Properties predicted by machine learning for real and hypothetical materials (not simulated directly).

ML-r2SCAN with HSE06 band edges run on barium titanium oxide [R3m], Si dopant on a Ti site, at the chemical potential limit most favorable to the defect (remark: further charges may be stable) finished: formation energy with Fermi level in mid gap = 1.37 eV
ML-r2SCAN with HSE06 band edges run on BaMn3S4 [Pma2], Mn vacancy, at the chemical potential limit most favorable to the defect (remark: further charges may be stable) finished: formation energy with Fermi level in mid gap = 0.61 eV
ML-r2SCAN with HSE06 band edges run on magnesium metastannate [Pnma], antisite Mg on the Sn sublattice, at the chemical potential limit most favorable to the defect (remark: further charges may be stable) finished: formation energy with Fermi level in mid gap = 2.21 eV
ML-r2SCAN+rVV10 with HSE06 band edges run on Ba2GeTe2Se2 [P21/m], F on Se's site, in the growth that favours it most (remark: further charges may be stable) finished: formation energy with Fermi level in mid gap = 1.38 eV
ML-r2SCAN with HSE06 band edges run on Li4UO5 [I4/m], Nb dopant on a U site, at the chemical potential limit most favorable to the defect (remark: further charges may be stable) finished: formation energy with Fermi level in mid gap = 1.31 eV
ML-r2SCAN+rVV10 with HSE06 band edges run on MgHgZn2S4 [I-42m], Hg vacancy, in the growth that favours it most (remark: further charges may be stable) finished: formation energy with Fermi level in mid gap = 1.86 eV
ML-r2SCAN with HSE06 band edges run on Ge(SeO3)2 [Pa-3], N dopant on an O site, at the chemical potential limit most favorable to the defect (remark: further charges may be stable) finished: formation energy with Fermi level in mid gap = 4.22 eV
ML-r2SCAN with HSE06 band edges run on Ta2Pd3Se8 [Pbam], W on Ta's site, in the growth that favours it most (remark: further charges may be stable) finished: formation energy with Fermi level in mid gap = 0.39 eV
an ML model of the study of a defect (r2SCAN, against HSE06's band edges) run on Cu2ZnSiTe3S [Cm], Ga dopant on a Si site (remark: further charges may be stable) finished: defect's formation energy in mid-gap, under the growth that favours it = -0.08 eV
ML-r2SCAN with HSE06 band edges run on NaCuTiS3 [Pnma], N on S's site, in the growth that favours it most (remark: further charges may be stable) finished: formation energy with Fermi level in mid gap = 1.35 eV
ML-r2SCAN with HSE06 band edges run on strontium magnesium disilicate [P-421m], antisite Mg on the Sr sublattice, at the chemical potential limit most favorable to the defect (remark: further charges may be stable) finished: formation energy with Fermi level in mid gap = 1.44 eV
ML-r2SCAN with HSE06 band edges run on ScPtSb [F-43m], interstitial H atom, at the chemical potential limit most favorable to the defect (remark: further charges may be stable) finished: formation energy with Fermi level in mid gap = 1.71 eV
an ML model of the study of a defect (r2SCAN, against HSE06's band edges) run on Y3Ge6C2N11 [P1], interstitial H atom (remark: further charges may be stable) finished: defect's formation energy in mid-gap, under the growth that favours it = 0.62 eV
ML-r2SCAN+rVV10 with HSE06 band edges run on manganese monosulfide [Fm-3m], Mn vacancy, at the chemical potential limit most favorable to the defect (remark: further charges may be stable) finished: formation energy with Fermi level in mid gap = -0.25 eV
ML-r2SCAN with HSE06 band edges run on Hf(TeO3)2 [P21/c], O interstitial, at the chemical potential limit most favorable to the defect (remark: further charges may be stable) finished: formation energy with Fermi level in mid gap = 1.25 eV
ML-r2SCAN with HSE06 band edges run on KSnPS4 [P21/c], S interstitial, at the chemical potential limit most favorable to the defect (remark: further charges may be stable) finished: formation energy with Fermi level in mid gap = 0.58 eV
ML-r2SCAN with HSE06 band edges run on KZnAs3O9 [P-6c2], O vacancy, at the chemical potential limit most favorable to the defect (remark: further charges may be stable) finished: formation energy with Fermi level in mid gap = 0.84 eV
ML-r2SCAN+rVV10 with HSE06 band edges run on cadmium telluride [P63mc], Dy dopant on a Cd site, at the chemical potential limit most favorable to the defect (remark: further charges may be stable) finished: formation energy with Fermi level in mid gap = 0.84 eV
ML-r2SCAN+rVV10 with HSE06 band edges run on zinc(II) selenide [P3221], P dopant on a Se site, at the chemical potential limit most favorable to the defect (remark: further charges may be stable) finished: formation energy with Fermi level in mid gap = 0.43 eV
ML-r2SCAN+rVV10 with HSE06 band edges run on La3CuGeSe7 [P63], interstitial Sr atom, at the chemical potential limit most favorable to the defect (remark: further charges may be stable) finished: formation energy with Fermi level in mid gap = 2.96 eV
ML-r2SCAN with HSE06 band edges run on layered perovskite BaLa2In2O7, F dopant on an O site, at the chemical potential limit most favorable to the defect (remark: further charges may be stable) finished: formation energy with Fermi level in mid gap = 0.08 eV
ML-r2SCAN+rVV10 with HSE06 band edges run on YMnAlS4 [Imma], Y vacancy, at the chemical potential limit most favorable to the defect (remark: further charges may be stable) finished: formation energy with Fermi level in mid gap = 1.79 eV
ML-r2SCAN+rVV10 with HSE06 band edges run on Ag3VTe4 [P-43m], antisite vanadium on the Ag sublattice, at the chemical potential limit most favorable to the defect (remark: further charges may be stable) finished: formation energy with Fermi level in mid gap = 1.21 eV
ML-r2SCAN with HSE06 band edges run on SrPtAs2O5 [C2/c], Ge dopant on an As site, at the chemical potential limit most favorable to the defect (remark: further charges may be stable) finished: formation energy with Fermi level in mid gap = 1.46 eV
ML-r2SCAN+rVV10 with HSE06 band edges run on Mg3BeSe4 [Pmn21], Mg interstitial, at the chemical potential limit most favorable to the defect (remark: further charges may be stable) finished: formation energy with Fermi level in mid gap = 1.45 eV
an ML model of the study of a defect (r2SCAN, against HSE06's band edges) run on gallium(III) nitride [P63mc], Mg dopant on a Ga site (remark: further charges may be stable) finished: defect's formation energy in mid-gap, under the growth that favours it = 0.83 eV
ML-r2SCAN with HSE06 band edges run on C2S [Pnma], Li dopant on a Ca site, at the chemical potential limit most favorable to the defect (remark: further charges may be stable) finished: formation energy with Fermi level in mid gap = 0.21 eV
an ML model of the study of a defect (r2SCAN, against HSE06's band edges) run on TlNbO(P2O7) [P21/c], interstitial B atom (remark: further charges may be stable) finished: defect's formation energy in mid-gap, under the growth that favours it = 1.16 eV
an ML model of the study of a defect (r2SCAN, against HSE06's band edges) run on BeSnAsP [Cc], Ti dopant on a Sn site (remark: further charges may be stable) finished: defect's formation energy in mid-gap, under the growth that favours it = 1.55 eV
ML-r2SCAN with HSE06 band edges run on SrMo2O7 [P21/c], Sr interstitial, at the chemical potential limit most favorable to the defect (remark: further charges may be stable) finished: formation energy with Fermi level in mid gap = 1.12 eV
an ML model of the study of a defect (r2SCAN, against HSE06's band edges, with one trapped carrier's self-interaction removed) run on yttrium trifluoride [Pnma], Li dopant on an Y site (remark: further charges may be stable) finished: defect's formation energy in mid-gap, under the growth that favours it = -1.39 eV
ML-r2SCAN with HSE06 band edges run on SrGe2P2 [P42mc], S on P's site, in the growth that favours it most (remark: further charges may be stable) finished: formation energy with Fermi level in mid gap = 1.54 eV